Rough figures, taken from calculations and perturbed at random

ferroelectric orthorhombic HfO2, Mg_Hf-N_O complex; approximate HSE06 (remark: the host may rearrange around Mg_Hf–N_O(+5); Mg_Hf–N_O(+5) may not be converged; the host may rearrange around Mg_Hf(0); the host may rearrange around N_O(+5); N_O(+5) may not be converged); binding energy (positive if they attract) (Mg_Hf(0) + N_O(+5) → Mg_Hf–N_O(+5)): 2.87 eV
4H-SiC, substitutional Ga on the Si site immediately neighbouring the C monovacancy; approximate HSE06; transition level above valence band (+1/0): 2.6 eV